# Learned estimates of DFT results for possibly hypothetical materials

compound & theory & remark & n-type Schottky barrier [eV] \\
\hline
boron phosphide (001) contacted by RhIn & ML-r2SCAN with HSE06 band edges & this method failed a lab check & 1.39 \\
AlGaN2(0001) contacted by Be2Fe & ML-r2SCAN with HSE06 band edges & this method failed a lab check & 1.01 \\
ScCu2Ga on F-terminated diamond(111) & ML-r2SCAN with HSE06 band edges & this method failed a lab check & 0.50 \\
SiGe(100) contacted by niobium digermanide & ML-r2SCAN with HSE06 band edges & this method failed a lab check & 0.68 \\
TiC on 3C-SiC(001) & ML-r2SCAN with HSE06 band edges & this method failed a lab check & 0.01 \\
silicon(111) contacted by dicobalt silicide, with In segregated at the interface & ML-r2SCAN with HSE06 band edges & this method failed a lab check & 0.51 \\
AlGaSb2(001) contacted by Zr2Ni & ML-r2SCAN with HSE06 band edges & this method failed a lab check & 0.44 \\
TiGe2 on ZnO(000-1) & ML-r2SCAN with HSE06 band edges & this method failed a lab check & 0.36 \\
germanium(110) contacted by Y5Sn3 & ML-r2SCAN with HSE06 band edges & this method failed a lab check & 0.52 \\
aluminum nitride (0001) contacted by RhPb2 & ML-r2SCAN with HSE06 band edges & this method failed a lab check & 2.25 \\
indium arsenide (100) contacted by Zr2Ni & ML-r2SCAN with HSE06 band edges & this method failed a lab check & -0.43 \\
Ta5Si3 on BeTe(001) & ML-r2SCAN with HSE06 band edges & this method failed a lab check & 1.93 \\
4H-SiC(000-1) contacted by ZrNi3 & ML-r2SCAN with HSE06 band edges & this method failed a lab check & 1.34 \\
HfW2 on AlAs(001) & ML-r2SCAN with HSE06 band edges & this method failed a lab check & 0.73 \\
gallium nitride (000-1) contacted by Sr5Ge3 & ML-r2SCAN with HSE06 band edges & this method failed a lab check & 1.72 \\
AlGaN2(0001) contacted by trivanadium silicide & ML-r2SCAN with HSE06 band edges & this method failed a lab check & 0.87 \\
Sn4As3 on β-Ga2O3(-201) & ML-r2SCAN with HSE06 band edges & this method failed a lab check & 0.50 \\
InGaAs2(001) contacted by ZrGa2 & ML-r2SCAN with HSE06 band edges & this method failed a lab check & -0.16 \\
TiB on AlN(10-10) & ML-r2SCAN with HSE06 band edges & this method failed a lab check & 2.45 \\
zinc sulfide (001) contacted by TaNi2 & ML-r2SCAN with HSE06 band edges & this method failed a lab check & 1.24 \\
silicon(100) contacted by TaV2 & ML-r2SCAN with HSE06 band edges & this method failed a lab check & 0.44 \\
VP on InP(110) & ML-r2SCAN with HSE06 band edges & this method failed a lab check & 0.32 \\
N-terminated diamond(100) contacted by HfZn2 & ML-r2SCAN with HSE06 band edges & this method failed a lab check & 3.41 \\
cadmium selenide (10-10) contacted by Nb2AlC & ML-r2SCAN with HSE06 band edges & this method failed a lab check & -0.22 \\